Estimates, from a fitted model

Columns: ML-estimated thermal conductivity [W/(cm K)]; ML-estimated melting point [K]
NaMn2S4 is 0.0194, 1100
Dy3AlO6 is 0.0376, 2400
Mg9Ag2SnP8 is 0.0182, 1400
Mg2.94Zn0.06Sb2 is 0.0156, 1200
K4Ge is 0.0079, 710
Zr0.6Mn0.4N1.2 is 0.076, 2100
K3VSe4 [I-43m] is 0.0085, 980
K12Sb4Se13 is 0.0082, 890
K0.7Na0.3Cl is 0.0332, 930
Nd3Ga5Te9Se3 is 0.0083, 1200
La2Yb2Lu2Si6O21 is 0.0360, 2200
TiSiAu [F-43m] is 0.056, 1700
CaSnHgSe4 is 0.0058, 1000
Ag2SiSe3 is 0.00216, 930
Ba2As6S11 is 0.0100, 890
Li0.1104Tl0.0096CoO2 is 0.076, 1200